Properties predicted by machine learning for real and hypothetical materials (not calculations)

Formula; Functional; Remark; Valence band offset of the first layer with respect to the second layer [eV]
InAs/In0.625Al0.375As0.5Sb0.5 on a (001) InP substrate; ML-HSE06+SOC; this method failed a lab check; -0.3
In0.375Al0.625N/Mg0.375Zn0.625O on a (10−10) GaN substrate; ML-HSE06+SOC; this method failed a lab check; 0.3
InSb/ZnSe on GaAs(001); ML-HSE06+SOC; this method failed a lab check; 2.3
In0.25Al0.75As/Al0.1875Ga0.8125As0.875P0.125 on a (001) In0.9375Al0.0625P substrate; ML-HSE06+SOC; this method failed a lab check; -0.4
In0.3125Ga0.6875P/Si on InP(001); ML-HSE06+SOC; this method failed a lab check; -0.2
Al0.3125Ga0.6875N/In0.125Al0.5625Ga0.3125N on In0.1875Al0.8125N(0001); ML-HSE06+SOC; this method failed a lab check; 0.0
MgS/GaAs0.5625P0.4375 on GaAs(001); ML-HSE06+SOC; this method failed a lab check; -2.3
AlSb/In0.375Al0.5Ga0.125P on a (001) GaSb substrate; ML-HSE06+SOC; this method failed a lab check; 0.5
InAs0.1875P0.8125/Al0.9375Ga0.0625P0.25Sb0.75 on a (001) InP substrate; ML-HSE06+SOC; this method failed a lab check; -0.5
In0.5Ga0.5As/Cd0.1875Mg0.8125S on a (001) InAs substrate; ML-HSE06+SOC; this method failed a lab check; 1.9
In0.75Ga0.25As0.625P0.375/AlAs on a (001) Al0.1875Ga0.8125P substrate; ML-HSE06+SOC; this method failed a lab check; 0.6
AlAs0.875Sb0.125/Al0.625Ga0.375As on InP(001); ML-HSE06+SOC; this method failed a lab check; -0.1